# Properties predicted by machine learning for real and hypothetical materials (not calculations)

Calculations on a gallium nitride channel with an Er0.6Mg0.4O0.79N0.34 dielectric with ML-r2SCAN with hybrid band edges (remark: a learned potential made the glass; this method failed a lab check; 4f levels left out) yield a conduction-edge offset (Er0.6Mg0.4O0.79N0.34 relative to GaN) of 0.69 eV. With ML-DFT-r2SCAN, we obtain for Zr3TaOs3Si2 (space group P-62m) a predicted Eg of 0.00 eV. Calculations on GdZrO4 (space group P1) (at 300 K) with ML-DFT-r2SCAN yield a lattice thermal conductivity κl in the absence of isotopic disorder of 5.2 W/mK. Calculations on HfMn6GaSn5 (space group Pm) with ML-DFT-r2SCAN yield an E_f of -0.11 eV/atom. Calculations on monoclinic Cs3RbAg2P2 (space group Pm) with ML-DFT-HSE06 yield a predicted Eg of 1.63 eV. With ML-DFT-r2SCAN, we obtain for the (0 0 1) surface of tetragonal BaZn2(BS3)2 (space group I-42m) (from the bulk band edges) a VBM depth below vacuum of 5.11 eV. Calculations on the cubic niobium nitride (100)/bismuth tetratitanate (100) interface with ML-r2SCAN+rVV10 with HSE06 band edges (remark: this method failed a lab check) yield an electron injection barrier of 0.40 eV. With ML-DFT-r2SCAN, we obtain for non-crystalline W0.46B0.2N0.19Mo0.15 (remark: a learned potential made the glass) a formation energy relative to the pure elements of 0.02 eV/atom. With ML-DFT-HSE06, we obtain for Ca on Cd's site in CdInSbTe (space group R3m) (remark: further charges may be stable) a (1+/0) level relative to the valence band maximum of 0.01 eV. With ML-DFT-r2SCAN, we obtain for rhombohedral Sr2LaSbO6 (space group R-3) a hole effective mass mp* of 3.00 m_e. With ML-r2SCAN+rVV10, we obtain for the monolayer WSi2N4/rhodium (100) interface an ideal work of separation (unrelaxed) of 0.60 J/m^2. Calculations on orthorhombic ThGe2TeN4 (space group Cmc21) with ML-DFT-r2SCAN (remark: without LO-TO splitting) yield a highest optical phonon frequency at Γ of 919 cm-1. Calculations on the (1 1 1) surface of orthorhombic Fe2CoCu (space group Pmma) with ML-DFT-r2SCAN yield a work function φ of 4.55 eV. With ML-DFT-r2SCAN, we obtain for rhombohedral Nd2MgNi6Ge3As3 (space group R-3m) (remark: 4f levels left out) a predicted Eg of 0.00 eV. Calculations on non-crystalline Te0.38Si0.32S0.25Ge0.05 with ML-r2SCAN+rVV10 (remark: a learned potential made the glass) yield a volumetric mass density of 3.51 g/cc. Calculations on rhombohedral Sr25Hg7Se8S24 (space group R3m) with ML-r2SCAN+rVV10 (remark: without LO-TO splitting) yield a highest optical phonon frequency at Γ of 290 cm-1. Calculations on orthorhombic Ti3Ga2CoNiPt (space group Imm2) with ML-DFT-HSE06 yield a predicted Eg of 0.00 eV. Calculations on monoclinic Li4NiMn3(PO4)4 (space group Pm) with ML-DFT-r2SCAN yield a bulk modulus K of 95 GPa. With ML-DFT-HSE06, we obtain for trigonal AcGeBO5 (space group P3121) a predicted Eg of 5.89 eV. With ML-HSE06 + spin-orbit coupling, we obtain for In0.5Al0.5As/InAs on Al0.8125Ga0.1875Sb(001) (remark: this method failed a lab check) a CBM of InAs relative to In0.5Al0.5As of -0.60 eV. With ML-DFT-r2SCAN, we obtain for tetragonal Ca2ZnO2Cl2 (space group I4/mmm) (calculated at 300 K) a lattice thermal conductivity κl in the absence of isotopic disorder of 3.4 W/mK. Calculations on strontium hydride chloride (001) deposited on beryllium selenide (110) with ML-r2SCAN+rVV10 with HSE06 band edges yield a VBM of SrHCl relative to BeSe of -0.66 eV. With ML-r2SCAN+rVV10 with HSE06 band edges, we obtain for BaAgP (0001) deposited on silicon (100), coincidence cell 4 a VBM of BaAgP relative to Si of 0.47 eV. Calculations on K2MnTiS4 (space group Fddd) with ML-r2SCAN+rVV10 (remark: without LO-TO splitting) yield a highest optical phonon frequency at Γ of 446 cm-1. With ML-HSE06 + spin-orbit coupling, we obtain for the junction between Al0.6875Ga0.3125As0.6875P0.3125 and CdS0.6875Se0.25Te0.0625 grown on In0.125Al0.875As(001) (remark: this method failed a lab check) a VBM of Al0.6875Ga0.3125As0.6875P0.3125 relative to CdS0.6875Se0.25Te0.0625 of 0.56 eV. Calculations on Rb3YSnSb (space group Pmmm) with ML-DFT-r2SCAN yield a shear modulus of 7.6 GPa. Calculations on the (0 1 1) surface of orthorhombic SrCaZnAs2 (space group Cmc21) with ML-r2SCAN+rVV10 yield an E_surf of 0.91 J/m^2. Calculations on monoclinic HgZrSe3 (space group P21/m) with ML-r2SCAN+rVV10 yield a conduction-band effective mass of 0.60 m_e. Calculations on magnesium in copper at 600 K with ML-DFT-r2SCAN yield a ΔG_seg (bulk → GB) of -0.46 eV. With an ML model of a learned potential, we obtain for non-crystalline Sr0.53Si0.29La0.18Ox a volumetric mass density of 4.37 g/cc. With an ML model of a dielectric-dependent hybrid + spin-orbit coupling, we obtain for the junction between Sr0.5Pb0.5HfO3 and lanthanum gallate grown on BaHf0.75Ge0.25O3(001) (remark: this method failed a lab check) a CBM of LaGaO3 relative to Sr0.5Pb0.5HfO3 of 0.17 eV. Calculations on tetragonal KAuI4 (space group I4/mcm) with ML-DFT-r2SCAN yield a shear modulus of 5.3 GPa.